Surrogate-model predictions for materials that may not exist (not simulated directly)

With ML-DFT (r2SCAN), we obtain for the (1 1 1) facet of Zn5FeSc2B2 (space group P4/mbm, #127) a surface energy σ of 1.7 J m-2.
With ML-DFT (r2SCAN), we obtain for the (100) surface of CaMn2Ni12F9 (space group P-4m2) a surface energy σ of 0.6 J m-2.